Estimates for ideal, clean interfaces

{"compound": "PdCu3(111) on top of La2Si2O7(001)", "method": "ML-r2SCAN+rVV10", "remark": "this method failed a lab check: work of separation", "work of separation W_sep [J/m^2]": 1.04}
{"compound": "Bi2Ru2O7(111) on top of BaNiF6(11-20)", "method": "ML-r2SCAN+rVV10", "remark": "this method failed a lab check: work of separation", "work of separation W_sep [J/m^2]": 1.64}
{"compound": "CoAl(110)/Mo-terminated MoB2(0001) (rhombohedral MoB2 structure) stack", "method": "ML-r2SCAN+rVV10", "remark": "this method has passed no lab check, and failed one on pairs that react", "work of separation W_sep [J/m^2]": 4.57}
{"compound": "P63/mmc Ru(0001) on Im-3m Ta(100)", "method": "ML-r2SCAN+rVV10", "work of separation W_sep [J/m^2]": 5.37}
{"compound": "Fm-3m Co2FeAl(111) on R-3m KTbS2(0001)", "method": "ML-r2SCAN+rVV10", "remark": "this method failed a lab check: work of separation", "work of separation W_sep [J/m^2]": 0.45}
{"compound": "Pd2B(110) on top of TaO2(100)", "method": "ML-r2SCAN+rVV10", "work of separation W_sep [J/m^2]": 0.95}
{"compound": "Ce(001)/MoSi2(001) (molybdenum disilicide structure) stack", "method": "ML-r2SCAN+rVV10", "remark": "this method has passed no lab check, and failed one on pairs that react", "work of separation W_sep [J/m^2]": 3.4}
{"compound": "hexagonal Co(10-10) on top of Ta2B(211)", "method": "ML-r2SCAN+rVV10", "work of separation W_sep [J/m^2]": 4.58}